Machine-learning estimates, not calculations

Crystal  Case  Theory  Remark  +2/+1 level relative to the VBM [eV]
quartz-type GeO2  C interstitial with the Fe_i defect as its nearest neighbour  ML-estimated HSE06  shallow levels aren't counted  2.58